ML estimates (not first-principles results).

With ML-HSE06 with spin–orbit coupling, we obtain for the ZnxCd1−xSe (x = 0.4375)–AlAs heterointerface on InP(001) (remark: this method failed a lab check) a conduction band offset Ec(AlAs) − Ec(Zn0.4375Cd0.5625Se) of 0.6 eV.

Calculations on InP/In0.3125Al0.6875As on In0.1875Ga0.8125As(001) with ML-HSE06 with spin–orbit coupling (remark: this method failed a lab check) yield a conduction band offset Ec(In0.3125Al0.6875As) − Ec(InP) of 0.5 eV.